Machine-learning estimates, not calculations

According to estimated HSE06, the As_C-Bi_C pair in 4H-SiC (P63mc) (remark: shallow levels aren't counted) has a transition level above valence band (+2/0) of 2.22 eV.